Machine-learning estimates, not calculations

At the surrogate r2SCAN+rVV10 level, F-43m SiC(100) on Fm-3m SnF3(100) shows a work of separation of 3.4 J/m².
At the surrogate r2SCAN+rVV10 level, I4/mcm CoSn2(100) on Fm-3m Ag(111) shows a work of separation of 1.6 J/m².
According to surrogate r2SCAN+rVV10, cubic Cs₂TeBr₆(100) with a face-centered cubic Th(100) overlayer (remark: this method failed a lab check: work of separation) has a work of separation of 0.4 J/m².
According to surrogate r2SCAN+rVV10, monoclinic TiS₃(001) with a Nowotny–Juza LiZnN(110) overlayer has a work of separation of 0.6 J/m².
At the surrogate r2SCAN+rVV10 level, rhombohedral MoS₂(0001) with a benitoite-type BaTiSi₃O₉(0001) overlayer shows a work of separation of 0.3 J/m².
At the surrogate r2SCAN+rVV10 level, P63/mmc Cr2AlC(10-10) on Pm-3m YZn(100) shows a work of separation of 2.6 J/m².
At the surrogate r2SCAN+rVV10 level, tetragonal TiH₂(101) with a cubic LaPt₂(100) overlayer shows a work of separation of 2.2 J/m².
According to surrogate r2SCAN+rVV10, tetragonal Cu₂ZnGeSe₄(101) with a monoclinic Sr₂Ru₃O₁₀(100) overlayer (remark: this method failed a lab check: work of separation) has a work of separation of 0.7 J/m².
According to surrogate r2SCAN+rVV10, trigonal Se(101̄0) with a tetragonal AgAuF₄(101) overlayer has a work of separation of 0.3 J/m².
According to surrogate r2SCAN+rVV10, Fm-3m Pt(111) on I4/mcm Ta2B(211) has a work of separation of 5.6 J/m².
According to surrogate r2SCAN+rVV10, zinc-blende BN(110) with an orthorhombic BaZnF₄(010) overlayer has a work of separation of 0.5 J/m².
At the surrogate r2SCAN+rVV10 level, tetragonal TaP(103) with a tetragonal YSi₂(001) overlayer shows a work of separation of 1.9 J/m².